compound & space group & case & method & remark & result \\
\hline
La3GdO4Cl4 & Pmm2, orthorhombic & - & ML-r2SCANh & - & estimated energy gap 5.4 eV \\
ScZn3As3 & P1, triclinic & - & ML-r²SCAN & - & estimated energy gap 0.4 eV \\
CuAsSe3 & R-3, rhombohedral & neutral As vacancy (V_As), As-rich conditions & ML-r2SCAN+rVV10 & - & ΔE_f 1.6 eV \\
SrCaZnP2 & Cmc2_1, orthorhombic & - & ML-r²SCAN & - & static k value 16 \\
Ta2BeAl2Si2O13 & I-4m2, tetragonal & - & ML-r²SCAN & - & m_e* 2.0 m_e \\
LaSmMg2Al16Au3 & Pmmm & - & ML-r²SCAN & - & elastic shear modulus 50 GPa \\
ZrTi4Ru & Fdd2, orthorhombic & - & ML-r²SCAN & - & plasma frequency ω_p 2.5 eV \\
Cr4O3H9 & P1, triclinic & - & ML-r2SCAN+U & - & estimated energy gap 0.9 eV \\
(113)-oriented ScRh9Sn2 surface & P4/mmm, tetragonal & - & ML-r²SCAN & - & work function Φ 4.5 eV \\
Cs12CoIr7Cl36 & C2/c, monoclinic & - & ML-r2SCAN+U+rVV10 & - & m_e* 25 m_e \\
(001)-oriented Nd2GeO surface & Cmcm, orthorhombic & - & ML-r²SCAN & - & work function Φ 2.8 eV \\
(112)-oriented Mg2TaO4 surface & I4_1/amd, tetragonal & - & ML-r²SCAN & - & ionization energy 3.3 eV \\
GeAsSe & Pnna, orthorhombic & substitutional Sb on the Se site (Sb_Se) & ML-HSE06 & further charges may be stable & charge-state transition level (+1/0) referenced to the VBM 0.7 eV \\
KZnCr6O16 & C2 & - & ML-r2SCAN+U & - & m_e* 12 m_e \\
Tl3Ce2US6 & C2/m & - & ML-HSE06 & - & estimated energy gap 2.0 eV \\
(201)-oriented Li11Th3OsN10 surface & C2, monoclinic & from the bulk band edges & ML-r²SCAN & - & ionization energy 2.5 eV \\
Y2MgZnSb2F16 & R-3m & - & ML-r2SCAN+rVV10 & without LO-TO splitting & top zone-centre optical mode 591 cm⁻¹ \\
AgCu3S2 & Ibam, orthorhombic & - & ML-r2SCAN+rVV10 & - & Tr(κ_L)/3 of the isotopically pure material at 300 K (BTE, r2SCAN functional) 0.9 W/m·K \\
Zn2Cd2CuO3F7 & C2/m, monoclinic & - & ML-r²SCAN & - & electronic part of the relative permittivity (ε_el) 3.5 \\
Tb3TeBr7 & P3m1, trigonal & - & ML-r2SCAN+rVV10 & - & m_e* 1.1 m_e \\
YNi4P12 & Im-3, cubic & - & ML-HSE06 & - & estimated energy gap 0.0 eV \\
Mo-ended Mo3Si(001) (A15 type)–Cd(0001) interface & - & - & ML-r2SCAN+rVV10 & this method failed a lab check & interfacial cleavage energy 2.2 J/m2 \\
bilayer As2SO6 & - & - & ML-r2SCAN+rVV10 & this method failed a lab check & reversible work of separation per unit interface area 0.31 J/m2 \\
Ca2Mg3Au3 & I-4, tetragonal & - & ML-r2SCAN, from the Fermi surface & - & average Drude plasma frequency 4.0 eV \\